Learned estimates of DFT results for possibly hypothetical materials (not calculations):

Calculations on the (110) surface of LiMgTaO4 (P4122) with ML-DFT (r2SCAN) yield a predicted surface bandgap Eg of 4.63 eV.